Learned estimates of DFT results for real and hypothetical materials (not calculations).

We ran ML-DFT (r2SCAN) on a neutral gallium vacancy in strontium gallium uranium oxide Sr<sub>2</sub>GaUO<sub>6</sub> in No. 14 (gallium chemical potential at its upper limit) and found that its E<sub>f</sub> is 4.84 eV. We ran ML-DFT (r2SCAN) on a neutral oxygen vacancy in zinc indium aluminum oxide ZnInAlO<sub>4</sub> in No. 74 (oxygen chemical potential at its upper limit) and found that its E<sub>f</sub> is 4.89 eV. When a neutral nickel vacancy in La-Ni-In compound LaNiIn<sub>4</sub> in No. 8 (nickel chemical potential at its upper limit) is calculated with ML-DFT (r2SCAN), the E<sub>f</sub> is 0.61 eV. When a neutral oxygen vacancy in CsScH2As2O8 in P-1, triclinic (O-rich) is calculated with ML-DFT (r2SCAN), the E<sub>f</sub> is 2.01 eV. We ran ML-r²SCAN+rVV10 on a neutral tellurium vacancy in silver strontium gallium telluride AgSrGaTe<sub>3</sub> in No. 8 (tellurium chemical potential at its upper limit) and found that its E<sub>f</sub> is 1.50 eV. We ran ML-DFT (r2SCAN) on a neutral manganese vacancy in Sc-Mn-Pd compound ScMnPd<sub>2</sub> in No. 47 (manganese chemical potential at its upper limit) and found that its E<sub>f</sub> is 1.25 eV. We ran ML-DFT (r2SCAN) on a neutral Se vacancy in Cr3Se4 in C2/m (Se-rich) and found that its E<sub>f</sub> is 2.69 eV. We ran ML-DFT (r2SCAN) on a neutral N vacancy in ZnY3N2 in P63/mmc (N-rich) and found that its E<sub>f</sub> is 4.27 eV. When a neutral oxygen vacancy in FrK(ClO<sub>4</sub>)<sub>2</sub> in No. 166 (oxygen chemical potential at its upper limit) is calculated with ML-DFT (r2SCAN), the E<sub>f</sub> is 1.25 eV. We ran ML-DFT (r2SCAN) on a neutral gold vacancy in Ba-Ru-Au compound BaRuAu in No. 187 (gold chemical potential at its upper limit) and found that its E<sub>f</sub> is 1.49 eV. When a neutral oxygen vacancy in silver cobalt gallium oxide Ag<sub>2</sub>CoGaO<sub>4</sub> in No. 164 (oxygen chemical potential at its upper limit) is calculated with ML-DFT (r2SCAN), the E<sub>f</sub> is 3.58 eV. We ran ML-DFT (r2SCAN) on a neutral nitrogen vacancy in yttrium magnesium hafnium nitride YMgHf<sub>2</sub>N<sub>4</sub> in No. 74 (nitrogen chemical potential at its upper limit) and found that its E<sub>f</sub> is 4.38 eV. We ran ML-r²SCAN+U on a neutral oxygen vacancy in Mn(AsO<sub>3</sub>)<sub>2</sub> in No. 205 (oxygen chemical potential at its upper limit) and found that its E<sub>f</sub> is 2.31 eV. When a neutral Ga vacancy in GaSn4O8 in F-43m (Ga-rich) is calculated with ML-DFT (r2SCAN), the E<sub>f</sub> is 1.73 eV. We ran ML-DFT (r2SCAN) on a neutral Se vacancy in Tl5Zn4Cd6Au5Se20 in P4/m (Se-rich) and found that its E<sub>f</sub> is 1.02 eV. When a neutral tellurium vacancy in Rb<sub>2</sub>GeTe<sub>3</sub> in No. 12 (tellurium chemical potential at its upper limit) is calculated with ML-r²SCAN+rVV10, the E<sub>f</sub> is 0.87 eV.